| Crystal | Symmetry | Functional | Centroid of the phonon DOS [cm-1] |
|---|---|---|---|
| orthorhombic Hf3Fe2Ge3Os | #49 | ML-r2SCAN meta-GGA | 168 |
| orthorhombic CaDy2S4 | #62 | ML-r2SCAN meta-GGA | 185 |
| trigonal Dy2Y6Zr3In5Au2 | #156 | ML-r2SCAN meta-GGA | 111 |
| cubic AgRuIn | #216 | ML-r2SCAN meta-GGA | 128 |
| triclinic C14H16O5 | #2 | ML-r2SCAN meta-GGA | 1122 |
| orthorhombic Lu3NbO7 | #20 | ML-r2SCAN meta-GGA | 329 |
| Na3ScO3 | I-43m | ML-r2SCAN meta-GGA | 289 |
| trigonal CoMnTa4O12 | #156 | ML-r2SCAN+U | 361 |